{"formula": "Eu-Mg-Bi compound EuMg2Bi2", "sg": "P-3m1", "xc": "ML-PBEsol+U", "low-frequency dielectric constant": 19.5}
{"formula": "Zr2Ag/6H-SiC(000-1) stack", "xc": "ML-r2SCAN", "areal energy density of the interface [J/m2]": 0.97}